Formula  Space group  Theory  Resistivity times mean free path [×10⁻¹⁶ Ω m²]
Ga8Zn2Au  C2/m  ML-DFT (r2SCAN)  15.0
La6Y6SnC10Se  C2/m  ML-DFT (r2SCAN)  50.5
Pd3Au2RhY3  P-62m  ML-DFT (r2SCAN)  18.9
GaTiHf2  P4/mmm  ML-DFT (r2SCAN)  17.9
Ag3Al2MgCa2  Cm  ML-DFT (r2SCAN)  16.8
Sc4Bi3S  P21  ML-r2SCAN+rVV10  36.9
Ni10Hf3Sr3P7  P3m1  ML-r2SCAN+rVV10  28.9
Bi4SnIn4  I4/m  ML-r2SCAN+rVV10  12.7
Ti8NiZn3  P4/mmm  ML-DFT (r2SCAN)  15.6
Ca2SrGe4  Immm  ML-DFT (r2SCAN)  23.1
La8MgCa2  C2/m  ML-DFT (r2SCAN)  28.4
Ba3CaLa9Pt3S32  R-3m  ML-r2SCAN+rVV10  123
Nb5Zn  P-62m  ML-DFT (r2SCAN)  9.7
Fe2Zr  P6/mmm  ML-DFT (r2SCAN)  14.8
Ga2ZnAu3  I4/mmm  ML-DFT (r2SCAN)  10.0
NiCu2Cr9Zr6  P-4m2  ML-DFT (r2SCAN)  25.5
AuNb6S6  C2/m  ML-r2SCAN+rVV10  34.6
Pd5SrAs3  Cmcm  ML-DFT (r2SCAN)  26.9
La3Ag2Ge4Ir6Ru7  Cm  ML-DFT (r2SCAN)  22.7
Pd7Co12Hf2  P-6  ML-DFT (r2SCAN)  17.7
AuPt5Si  P4/mmm  ML-DFT (r2SCAN)  8.8
Bi4Sn6InSc2  Cmcm  ML-r2SCAN+rVV10  18.0
Pt2Zr10Mg6CaSr5  Immm  ML-DFT (r2SCAN)  31.1
Sr3Bi5  Fdd2  ML-DFT (r2SCAN)  39.5
Ga3ZnSr  I4mm  ML-DFT (r2SCAN)  14.9
Nb6Sc11Si9Ge3  Fmmm  ML-DFT (r2SCAN)  33.2
C4In  Immm  ML-DFT (r2SCAN)  21.4
Hf3ZnIn3Co2Ni3  F-43m  ML-DFT (r2SCAN)  28.5
Ca3Sr8Ba  P-31m  ML-DFT (r2SCAN)  43.5
Pd4RhY2B4  Fmmm  ML-DFT (r2SCAN)  16.2
Pd9Pt2Ge2Te4  Pmm2  ML-DFT (r2SCAN)  20.0
Sn2Pt2Y  P2_1/m  ML-DFT (r2SCAN)  16.6